## amorphous 45.6Y2O3–14.4Ta2O5–24HfO2–16SrO (mol%)
ML-DFT (r2SCAN) results
remark: a learned potential made the glass
static dielectric constant: 18.7

## amorphous In33As7Se60
ML-DFT (r2SCAN) results
remark: a learned potential made the glass
static dielectric constant: 18.3

## amorphous 48In2O3–42.5ZnO–9.4Ga2O3 (mol%)
ML-DFT (r2SCAN) results
remark: a learned potential made the glass
static dielectric constant: 15.0

## amorphous Ta82C18 oxide
ML-DFT (r2SCAN) results
remark: a learned potential made the glass
static dielectric constant: 17.0

## amorphous B44Ni41Co15 oxynitride with 44% N
ML-DFT (r2SCAN) results
remark: a learned potential made the glass
static dielectric constant: 9.7

## amorphous 68.8SnO2–25.4SiO2–5.8Ga2O3 (mol%)
ML-DFT (r2SCAN) results
remark: a learned potential made the glass
static dielectric constant: 11.4

## amorphous Mg0.5Hf0.5O0.689N0.541
ML-DFT (r2SCAN) results
remark: a learned potential made the glass
static dielectric constant: 17.9

## amorphous 65.8ZnO–24.8In2O3–9.4Ga2O3 (mol%)
ML-DFT (r2SCAN) results
remark: a learned potential made the glass
static dielectric constant: 14.1

## amorphous Ge30Sb11Se59
ML-DFT (r2SCAN) results
remark: a learned potential made the glass
static dielectric constant: 15.6

## amorphous Al78Nb17Y5 oxide
ML-DFT (r2SCAN) results
remark: a learned potential made the glass
static dielectric constant: 11.6

## amorphous 37.4Al2O3–36.5Lu2O3–26.1MgO (mol%)
ML-DFT (r2SCAN) results
remark: a learned potential made the glass
static dielectric constant: 11.6

## amorphous 84.3SnO2–7.3Al2O3–5.1In2O3–3.4SiO2 (mol%)
ML-DFT (r2SCAN) results
remark: a learned potential made the glass
static dielectric constant: 13.9